Machine-learning estimates, not calculations

{"formula": "aluminum(110) on silica(110) (I-42d)", "xc": "ML-estimated r2SCAN+rVV10", "remark": "this method failed a lab check: work of separation", "work of separation [J/m²]": 1.6}
{"formula": "Co(0001) on TiSi2(111) (C54 structure)", "xc": "ML-estimated r2SCAN+rVV10", "remark": "this method has passed no lab check, and failed one on pairs that react", "work of separation [J/m²]": 3.5}
{"formula": "Mo3Ge(100) on zirconium ditelluride (0001)", "xc": "ML-estimated r2SCAN+rVV10", "work of separation [J/m²]": 1.7}
{"formula": "cubic germanium telluride (100) on osmium monosilicide (100)", "xc": "ML-estimated r2SCAN+rVV10", "work of separation [J/m²]": 2.2}